A fitted model's guesses for possibly hypothetical materials.

At the ML-r²SCAN+rVV10 level, amorphous Ti76Si24 oxide (remark: a learned potential made the glass) shows a Young's modulus of 99 GPa.

At the ML-HSE06 level, a carbon-for-oxygen substitution in BaBiSbO₆ (P3̄1c) (remark: further charges may be stable) shows a transition level above valence band (+1/0) of 2.81 eV.

At the ML model of a dielectric-dependent hybrid+SOC level, the junction between SrZrO₃ and Ba₀.₅Sr₀.₅TiO₃ (substrate: LaAlO₃(001)) (remark: this method failed a lab check) shows an electron barrier from the first layer into the second of -1.71 eV.

At the ML-r²SCAN+rVV10 with HSE06 band edges level, the Os (101̄0)/monolayer PbI₂ junction (remark: this method failed a lab check) shows an electron barrier of 0.22 eV.

At the ML-HSE06 level, the sodium self-interstitial in NaBaP₃O₉ (P2₁2₁2₁) (remark: further charges may be stable) shows a transition level above valence band (+1/0) of 6.31 eV.

At the ML-r²SCAN+rVV10 with HSE06 band edges level, C2221 Y3TaO7(110) on P3221 SiO2(10-10) shows a valence offset (film less substrate) of 1.35 eV.

According to ML-r2SCAN, BaBe3Ge2 (P63/mmc) has a resistivity at 300 K of 39.1 μΩ cm.

According to ML-HSE06, B₈H₆N₂O (P2₁/c) has an estimated band gap of 4.72 eV.

According to ML-r2SCAN, a-SiO₂/a-HfO₂ (oxide layer: 50% Ho + 50% V) (remark: a learned potential made the glass; this method failed a lab check; the HfO2 is largely crystalline) has a threshold shift of -0.197 V.

According to ML-r²SCAN+rVV10, Sn₀.₇In₀.₂₂Hf₀.₀₈O₁.₈₉ glass (remark: a learned potential made the glass) has a Young's modulus of 126 GPa.

According to an ML model of the study of adsorption in HSE06 (starting from r²SCAN's structures), Hf₂Sr (102) (Fddd) has an adsorption energy of O by HSE06 of -3.32 eV.

According to ML-r2SCAN, PrAgO2 (R-3m) has a shear modulus of 22.4 GPa.

According to ML-r2SCAN, CuAl₃Se₅ (001) (P1) has a surface energy of 0.48 J/m².

At the ML-r2SCAN level, amorphous Si42Al31Sr27 oxide (remark: a learned potential made the glass) shows an estimated gap with tail states of 4.32 eV.

According to ML-r²SCAN+U, Na₆Li₃MgFe₂O₁₂ (I4₁/a) has a mean electron mass of 5.6 electron masses.

According to ML-HSE06, a fluorine-for-tellurium substitution in Be₂SeTe (P3m1) (remark: further charges may be stable) has a transition level above valence band (0/-1) of 1.96 eV.